C6H2Br3I in P21/c
functional: ML-r2SCAN+rVV10
hole mass (along c): 2.8 m_e

BaAg2GeS4 in I222
functional: ML-r²SCAN
hole mass (along c): 0.7 m_e

In$_{2}$Ca$_{2}$RbCsCl$_{12}$ in Cmc2$_{1}$
functional: ML-r2SCAN+rVV10
hole mass (along c): 15 m_e

BiAgCs$_{2}$ in Cmcm
functional: ML-r2SCAN+rVV10
hole mass (along c): 1.9 m_e

AlNb$_{4}$SrF$_{15}$ in P312
functional: ML-r²SCAN
hole mass (along c): 13 m_e

MoCuCs$_{2}$S$_{4}$ in Fddd
functional: ML-r2SCAN+rVV10
hole mass (along c): 18 m_e

ZnMgTe$_{2}$ in R3m
functional: ML-r2SCAN+rVV10
hole mass (along c): 1.5 m_e

Ta$_{4}$Sc$_{2}$O$_{13}$ in C222$_{1}$
functional: ML-r2SCAN+U
hole mass (along c): 4 m_e

CaIn2As2 in I41/acd
functional: ML-r²SCAN
hole mass (along c): 0.21 m_e

KScB$_{4}$H$_{16}$ in Ccc2
functional: ML-r²SCAN
hole mass (along c): 6 m_e

RbPuF5 in C2/c
functional: ML-r²SCAN
hole mass (along c): 11 m_e

SiSnO$_{3}$ in R$\bar{3}$
functional: ML-r2SCAN+rVV10
hole mass (along c): 0.6 m_e